# Estimates from a network trained on simulations for possibly hypothetical materials (not simulated directly)

amorphous La$_{0.54}$Si$_{0.4}$Zn$_{0.06}$O$_{1.67}$
functional: ML-r2SCAN+rVV10
remark: a learned potential made the glass
Young's modulus (Y): 78 GPa

amorphous Si$_{0.55}$Nb$_{0.38}$Ti$_{0.07}$O$_{2.19}$
functional: ML-r2SCAN+rVV10
remark: a learned potential made the glass
Young's modulus (Y): 60 GPa

amorphous Hf$_{0.34}$Pb$_{0.33}$Nb$_{0.33}$O$_{1.835}$
functional: ML-r2SCAN+rVV10
remark: a learned potential made the glass
Young's modulus (Y): 65 GPa

amorphous Ge$_{0.25}$Si$_{0.21}$Te$_{0.24}$Se$_{0.3}$
functional: ML-r2SCAN+rVV10
remark: a learned potential made the glass
Young's modulus (Y): 23.7 GPa